According to ML-r²SCAN, Be1 F4 H4 N1 Na1 (space group #33) has a hole density of states mass of 20.4 m_e.

According to ML-r²SCAN, Ca2GaPaO6 (space group P21/c) has a hole density of states mass of 4.3 m_e.